Predictions of a model fitted to DFT for real and hypothetical materials:

Li8N2Te (I41md), Co_{N}; ML-r2SCAN with HSE06 band edges (remark: further charges may be stable); donor level (0/+1) above Ev: 1.4 eV